Machine-learning estimates, not calculations

| Crystal | Case | Theory | Binding energy (positive if they attract) (Se_O(0) + v_O(-1) → Se_O–v_O(-1)) [eV] |
|---|---|---|---|
| m-HfO2 | Se_O–v_O pair | estimated HSE06 | 0.72 |